ML estimates.

formula; symmetry; case; method; remark; trap level Et − Ev (0/−1) [eV]
cubic Ba2GaNbO6; Fm-3m, cubic; K_Ba; ML-r2SCAN with HSE06 band edges; further charges may be stable; 0.52